Rough figures, taken from calculations and perturbed at random

4H-SiC, Ge_Si substitution paired with a H_i interstitial by approximate HSE06 -> binding energy of the -1 complex -0.29 eV
diamond cubic Si, complex of S on the Si site and the Si vacancy by approximate HSE06 -> neutral binding energy 2.61 eV
monoclinic ZrO2 (space group P21/c), Sc-on-Zr substitution adjacent to Ta substituting for Zr by approximate HSE06 -> binding energy for Sc_Zr(0) + Ta_Zr(+1) → Sc_Zr–Ta_Zr(+1) 0.1 eV
α-quartz GeO2, F at a site normally held by O adjacent to Hf at a site normally held by Ge by approximate HSE06 -> binding energy (positive if they attract) (between neutral defects) 0.75 eV